A fitted model's guesses for known or invented materials (not simulated directly)

[ML-r²SCAN+rVV10] KBr (Fm-3m, no. 225): F_vib including zero-point energy at 200 K = -23.3 meV/atom
[ML-r²SCAN+rVV10] GeSb4Te7 (P-3m1, no. 164): F_vib including zero-point energy at 200 K = -25.5 meV/atom